# Surrogate-model predictions for known or invented materials (not simulated directly)

Calculations on the (10-10) surface of CdWN2 in P63mc with ML-r²SCAN yield a surface formation energy of 1.7 J/m².
With ML-GGA-PBEsol, we obtain for the (113) surface of Mg<sub>8</sub>CrSnIr<sub>3</sub>Rh in Pmm2 a surface formation energy of 1.3 J/m².
Calculations on a (301)-oriented cubic Co₄NaSb₁₂ surface in Im3̄ with ML-r²SCAN yield a surface formation energy of 0.8 J/m².
With ML-r²SCAN, we obtain for the (11-20) surface of Sc2CO in P-6m2 a surface formation energy of 1.6 J/m².
With ML-r²SCAN, we obtain for the (10-10) surface of Zr<sub>6</sub>AgTe<sub>2</sub> in P-62m a surface formation energy of 1.2 J/m².
With ML-r²SCAN, we obtain for the (201) surface of PrBi<sub>3</sub>O<sub>6</sub> in Pa-3 a surface formation energy of 0.5 J/m².
Calculations on the (110) surface of AuBe<sub>2</sub>GaTe<sub>4</sub> in I-4 with ML-r2SCAN+rVV10 yield a surface formation energy of 0.5 J/m².
Calculations on the (201) surface of YbCoIn5 in P4/mmm with ML-r²SCAN yield a surface formation energy of 0.9 J/m².
Calculations on the (0001) surface of DyAlB<sub>4</sub> in P6/mmm with ML-GGA-PBEsol yield a surface formation energy of 2.2 J/m².
Calculations on the (001) surface of MnAlSi in P4/nmm with ML-r²SCAN yield a surface formation energy of 1.7 J/m².
Calculations on the (100) surface of CrW<sub>5</sub>Te<sub>8</sub> in P1 with ML-r2SCAN+rVV10 yield a surface formation energy of 0.3 J/m².
With ML-r²SCAN, we obtain for the (010) surface of TiPtO4 in Cmmm a surface formation energy of 1.1 J/m².
Calculations on the (104) surface of Pd<sub>3</sub>Cu<sub>12</sub>Au in P4/mmm with ML-r²SCAN yield a surface formation energy of 1.5 J/m².
With ML-r²SCAN, we obtain for the (312) surface of Hf8Ti25Si15 in I422 a surface formation energy of 2.2 J/m².
Calculations on the (121) surface of V<sub>7</sub>In<sub>4</sub>Bi<sub>13</sub> in Pmm2 with ML-r2SCAN+rVV10 yield a surface formation energy of 0.7 J/m².
With ML-r²SCAN, we obtain for the (01-15) surface of Hf<sub>8</sub>Ce<sub>4</sub>O<sub>3</sub> in R-3m a surface formation energy of 1.5 J/m².
With ML-r²SCAN, we obtain for the (111) surface of CdAuAl in F-43m a surface formation energy of 0.8 J/m².
Calculations on the (0001) surface of Ta<sub>2</sub>B<sub>2</sub>C in P-6m2 with ML-r²SCAN yield a surface formation energy of 3.4 J/m².
Calculations on the (210) surface of LaPdSb in Pnma with ML-r2SCAN+rVV10 yield a surface formation energy of 1.0 J/m².
With ML-r²SCAN, we obtain for the (211) surface of MnPt<sub>3</sub> in Pm-3m a surface formation energy of 2.1 J/m².
Calculations on the (114) surface of La<sub>3</sub>In<sub>2</sub>Ni<sub>2</sub>Pd<sub>3</sub> in P-4m2 with ML-r2SCAN+rVV10 yield a surface formation energy of 1.2 J/m².
Calculations on the (001) surface of ordered CdTe<sub>0.75</sub>Se<sub>0.25</sub> in P-4m2 with ML-r2SCAN+rVV10 yield a surface formation energy of 0.4 J/m².
Calculations on the (101) surface of NdFeAl<sub>4</sub> in Pmma with ML-r²SCAN yield a surface formation energy of 1.5 J/m².
With ML-r²SCAN, we obtain for the (210) surface of Nb<sub>6</sub>Si<sub>6</sub>C<sub>7</sub>Se<sub>6</sub> in F-43m a surface formation energy of 1.2 J/m².
Calculations on the (012) surface of (H<sub>3</sub>O)(HF)F in P2<sub>1</sub>/c with ML-r2SCAN+rVV10 yield a surface formation energy of 0.2 J/m².
Calculations on the (110) surface of NaAg<sub>7</sub>Sb<sub>8</sub>Hf<sub>8</sub>S<sub>32</sub> in Fmm2 with ML-r²SCAN yield a surface formation energy of 0.4 J/m².
Calculations on the (11-20) surface of BaPbI in R-3m with ML-r2SCAN+rVV10 yield a surface formation energy of 0.4 J/m².
With ML-GGA-PBEsol, we obtain for the (312) surface of Ti<sub>2</sub>Si in I4/mcm a surface formation energy of 2.5 J/m².
With ML-r²SCAN, we obtain for the (20-21) surface of La<sub>6</sub>Al<sub>2</sub>SiS<sub>14</sub> in P3 a surface formation energy of 0.7 J/m².
With ML-r²SCAN, we obtain for the (131) surface of ZnPt<sub>2</sub> in Cmcm a surface formation energy of 1.6 J/m².
Calculations on the (111) surface of CsCaP in P4/nmm with ML-r²SCAN yield a surface formation energy of 0.4 J/m².
With ML-r2SCAN+rVV10, we obtain for a (221)-oriented cubic AgFe₃N surface in Pm3̄m a surface formation energy of 2.2 J/m².